Q: What does ML-RPBE give for the (105) surface of MnCo<sub>2</sub>InN (manganese cobalt indium nitride) in P4/mmm, no. 123?
A: The RPBE ΔE<sub>ads</sub>(*S) is -1.5 eV.

Task: estimate the ML-r2SCAN result for Si<sub>5</sub>As<sub>6</sub>O<sub>25</sub> in P1, no. 1 (at T = 300 K).
Answer: isotopically pure lattice thermal conductivity 6 W/mK

Task: estimate the ML-r²SCAN+D3 result for amorphous Sb<sub>25</sub>S<sub>28</sub>Se<sub>47</sub> (remark: a learned potential made the glass).
Answer: formation energy -0.1 eV atom⁻¹

Q: What does ML-r²SCAN+rVV10 give for amorphous Sb<sub>19</sub>As<sub>9</sub>Te<sub>66</sub>Se<sub>6</sub> (remark: a learned potential made the glass)?
A: The tensile modulus is 20 GPa.

Q: What does ML-r²SCAN+rVV10 give for Fr2SnBi2 in Ibam?
A: The electron effective mass is 0.5 m0.

Task: estimate the ML-r²SCAN+rVV10 result for rubidium tetraselenotungstate in Pnma, no. 62 (remark: without LO-TO splitting).
Answer: highest optical phonon frequency at Γ 336 cm^-1

Q: What does ML-PBEsol give for MnFeSi<sub>5</sub> (manganese iron silicide) in P2<sub>1</sub>/m, no. 11?
A: The formation energy is -0.4 eV atom⁻¹.

Q: What does an ML model of the study of adsorption in HSE06 (starting from r²SCAN's structures) give for the (110) surface of ZnSiP2 in I-42d?
A: The CO adsorption energy (HSE06) is -0.3 eV.

Task: estimate the ML-r2SCAN result for Y<sub>3</sub>CTe<sub>2</sub> in C2/m, no. 12.
Answer: plasma frequency ω<sub>p</sub> 2.8 eV

Q: What does ML-r2SCAN give for the (11-20) surface of Fe2Ge in P-3m1?
A: The vacuum work function is 4.6 eV.

Q: What does ML-r²SCAN+rVV10 give for a cesium hexachlorotantalate(110) slab in C2/c, no. 15?
A: The VBM depth below vacuum is 7.5 eV.

Q: What does ML-r2SCAN give for the Cr-Pd-Ba compound Cr<sub>2</sub>Pd<sub>9</sub>Ba in C2/m, no. 12?
A: The formation energy is -0.2 eV atom⁻¹.

Task: estimate the ML-HSE06 result for Sn on P's site in MgSnP2 in P-31c (remark: further charges may be stable).
Answer: acceptor level (0/-) above E<sub>v</sub> 0.8 eV

Task: estimate the ML-r²SCAN+U result for AlNiB3O7 in Cmme (at 300 K).
Answer: isotopically pure lattice thermal conductivity 29 W/mK

Q: What does ML-r2SCAN give for the (210) surface of MgAl2GeN4 in Pmn21?
A: The surface energy is 2.1 J/m².

Task: estimate the ML-r²SCAN+rVV10 result for amorphous 60.1SiO<sub>2</sub>-19.7ZnO-9.3Al<sub>2</sub>O<sub>3</sub>-10.9BaO (mol%) (remark: a learned potential made the glass).
Answer: formation energy -2.9 eV atom⁻¹

Task: estimate the ML-r2SCAN result for crystalline NiW on amorphous ZrO2 (remark: a learned potential made the glass; this method failed a lab check).
Answer: effective work function (EWF) 4.1 eV

Q: What does ML-r²SCAN on a learned potential's paths give for yttrium vacancy hopping in yttrium oxide in Ia-3, no. 206 (ion charge: 3, path: the easiest)?
A: The migration energy barrier is 2.5 eV.

Task: estimate the ML-HSE06 result for SnSeS in Cm, no. 8.
Answer: optical dielectric constant 7.2

Task: estimate the ML-r2SCAN result for Rb<sub>4</sub>Mo<sub>4</sub>Pd<sub>3</sub>PtSe<sub>24</sub> in P4/mmm, no. 123.
Answer: formation energy -0.6 eV atom⁻¹

Task: estimate the ML-HSE06 result for Sc<sub>2</sub>AlGeSe<sub>4</sub> in P-3m1, no. 164.
Answer: estimated band gap 0.8 eV

Task: estimate the ML-r²SCAN+rVV10 with HSE06 band edges result for the Ag (110)–monolayer WSSe (Se side down) interface (remark: this method failed a lab check).
Answer: electron Schottky barrier 0.6 eV

Q: What does ML-r2SCAN give for strontium in platinum at 900 K?
A: The free energy of grain boundary segregation is -1.4 eV.

Q: What does ML-r2SCAN give for Ga3Pt on amorphous ZrO2 (remark: a learned potential made the glass)?
A: The work per unit area to separate the interface without relaxation is 0.9 J/m².

Q: What does ML-r²SCAN+rVV10 give for Hf<sub>2</sub>Zn<sub>2</sub>CrCdCl<sub>18</sub> in P1, no. 1?
A: The estimated band gap is 0.7 eV.

Task: estimate the ML-HSE06 result for a hydrogen substitutional on sulfur in Bi<sub>2</sub>OS<sub>2</sub> in P4/nmm, no. 129 (remark: further charges may be stable).
Answer: donor level (+/0) above E<sub>v</sub> 1.2 eV

Q: What does ML-r²SCAN+rVV10 give for a Rb<sub>4</sub>As<sub>2</sub>Se<sub>9</sub>(31-3) slab in C2/c, no. 15?
A: The VBM depth below vacuum is 4.5 eV.

Q: What does an ML model of a learned potential give for amorphous As<sub>51</sub>Te<sub>49</sub>?
A: The mass density is 5.3 g/cm^3.

Q: What does ML-r2SCAN give for ScTiAs<sub>3</sub> (scandium titanium arsenide) in P6<sub>3</sub>/mmc, no. 194?
A: The plasma frequency ω<sub>p</sub> is 3.6 eV.

Task: estimate the ML-r²SCAN+rVV10 result for C<sub>10</sub>H<sub>9</sub>Br<sub>4</sub>N<sub>3</sub>Pt in P1, no. 1.
Answer: electron effective mass 3 m0

Task: estimate the ML-r2SCAN result for Li<sub>4</sub>Mg<sub>3</sub>Ta<sub>8</sub>MnSe<sub>16</sub>Cl<sub>4</sub> in C2/m, no. 12 (temperature: 300).
Answer: lattice contribution to the thermal conductivity at 300 K (directional average, single isotope per element, r2SCAN + BTE) 3.0 W/mK

Q: What does ML-r2SCAN give for a film of Ru<sub>3</sub>W on amorphous ZrO<sub>2</sub>, interfacial oxygen 4.5 nm⁻² (remark: a learned potential made the glass)?
A: The work per unit area to separate the interface without relaxation is 2.7 J/m².